Output of a DFT surrogate for materials that may not exist

According to ML-r²SCAN, monoclinic SnCdCu2SeS3 (#8) has an estimated band gap of 0.2 eV.
At the ML-r²SCAN level, monoclinic PtYNa (#12) shows an estimated band gap of 0.0 eV.